ML-r²SCAN predicts that TiOAs (space group P4/nmm) has an elastic constant C13 of 53 GPa.
ML-r²SCAN predicts that Ce4ZrB2PdRh2 (space group Cmcm) has an elastic constant C13 of 57 GPa.
ML-r²SCAN+U predicts that BaFe(SbO3)2 (space group P-1) has an elastic constant C13 of 29 GPa.
ML-r²SCAN+rVV10 predicts that K2CdAsS4H (space group P-1) has an elastic constant C13 of 12 GPa.
ML-r²SCAN gives Ag2LaSi2 (space group I4/mmm) an elastic constant C13 of 70 GPa.
ML-r²SCAN predicts that NpCa4N5 (space group I4/m) has an elastic constant C13 of 61 GPa.
ML-r²SCAN gives Ni10Fe3Ti2La5O5 (space group P4/mmm) an elastic constant C13 of 95 GPa.
ML-r²SCAN predicts that Pd8Bi5In35V8 (space group P63mc) has an elastic constant C13 of 47 GPa.
ML-r²SCAN gives TiZnSb (space group I4/mmm) an elastic constant C13 of 48 GPa.
ML-r²SCAN+rVV10 gives Y6SbPo3Se2 (space group C2/m) an elastic constant C13 of 50 GPa.
ML-r²SCAN predicts that Mg6SiSn (space group P4/mmm) has an elastic constant C13 of 31 GPa.
ML-r²SCAN predicts that V2ZnSiO8 (space group P-3) has an elastic constant C13 of 25 GPa.
ML-r²SCAN gives Ni8Ga16InDy7 (space group Fdd2) an elastic constant C13 of 64 GPa.
ML-r²SCAN gives Hf2AgBi6 (space group P-62m) an elastic constant C13 of 46 GPa.
ML-r²SCAN gives Ti6MnGa3 (space group P21/m) an elastic constant C13 of 67 GPa.
ML-r²SCAN+rVV10 gives Ag3TeW3S7 (space group Pmn21) an elastic constant C13 of 36 GPa.
ML-r²SCAN gives Sr3TeO6 (space group P21/c) an elastic constant C13 of 67 GPa.
ML-r²SCAN+U gives Co2Si3Ni12P8O40 (space group C2/c) an elastic constant C13 of 102 GPa.
ML-r²SCAN+rVV10 predicts that AuYBaSe3 (space group P21/m) has an elastic constant C13 of 33 GPa.
ML-r²SCAN predicts that ZnY2Ge2 (space group P-1) has an elastic constant C13 of 42 GPa.
ML-r²SCAN gives UHfAs2O8F2 (space group C2221) an elastic constant C13 of 81 GPa.
ML-r²SCAN+U and HSE06 gives LuGaO4 (space group I4122) an elastic constant C13 of 115 GPa.
ML-r²SCAN gives Pt3Fe2V (space group P4/mmm) an elastic constant C13 of 159 GPa.
ML-r²SCAN gives Ga7Gd2Ba3 (space group I4/mmm) an elastic constant C13 of 21 GPa.
ML-r²SCAN gives GaIr2Mo2Ge (space group Amm2) an elastic constant C13 of 176 GPa.
ML-r²SCAN predicts that AlAuCr4C2 (space group P-6m2) has an elastic constant C13 of 82 GPa.
ML-r²SCAN predicts that V10Ge6N (space group P-31m) has an elastic constant C13 of 80 GPa.
ML-r²SCAN+U gives Ni2AlMg4AsO10 (space group P21) an elastic constant C13 of 100 GPa.
ML-r²SCAN predicts that Al3Zn2Ba4 (space group C2/m) has an elastic constant C13 of 12 GPa.
ML-r²SCAN predicts that In3Cr2ScHf (space group R3) has an elastic constant C13 of 44 GPa.
ML-r²SCAN+U gives V12In16O39 (space group P1) an elastic constant C13 of 83 GPa.
ML-r²SCAN predicts that In2Fe3Zr (space group P63/mmc) has an elastic constant C13 of 59 GPa.